crystal; space group; functional; remark; result
Ti5Ni2Ag4; P4/m; ML-DFT-r2SCAN; -; shear modulus μ 45 GPa
Cs3PrI6; P42/m; ML-r2SCAN+rVV10; 4f levels left out; predicted energy gap 3.4 eV
CsSrVS4; P21/m; ML-DFT-HSE06; -; predicted energy gap 2.5 eV
SrGaRu; P-6m2; ML-DFT-r2SCAN; -; bulk resistivity at room temperature 30 μΩ cm